Approximate values from a learned model for known or invented materials (not calculations).

## SrPd2SnBi2 in Pmc21
ML-HSE results
estimated E_gap: 0.00 eV